1. AlCa2 (Pnma), (201) surface: ML-r²SCAN vacuum work function 2.90 eV
2. K3Co2P2PbO12 (C2/m): ML-r2SCAN+U modulus of rigidity 27.1 GPa
3. Ga2MgGeP4 (Pmn21): ML-r2SCAN+rVV10 effective mass of a hole (m*h) 0.55 mₑ
4. Si–Nb–O–N glass (32.1 at.% Si, 5.2 at.% Nb, 33.2 at.% O and 29.4 at.% N): ML-r2SCAN+rVV10 (remark: a learned potential made the glass) formation energy relative to the pure elements -1.95 eV atom⁻¹
5. Cu2SiO5 (P4/nmm): ML-r²SCAN effective mass of electrons 1.88 mₑ
6. Ga2CaAs2 (R-3m), As-site Sn: ML-HSE (remark: further charges may be stable) (-/0) defect level above the top of the valence band 0.00 eV
7. CeCa2Si8O20 (R3m): ML-r²SCAN (remark: without LO-TO splitting) highest optical phonon frequency at Γ 1196 cm-1
8. tetragonal Nb3Si(100)/orthorhombic Sr2Ta2O7(010) stack: ML-r2SCAN+rVV10 with HSE06 band edges (remark: this method failed a lab check) Schottky barrier height for electrons 0.02 eV